Estimated by a model fitted to DFT

At the ML-predicted r²SCAN+rVV10 level, the cubic ScAl3(110)/tetragonal CuAu(001) interface shows an ideal work of separation of 3.62 J/m².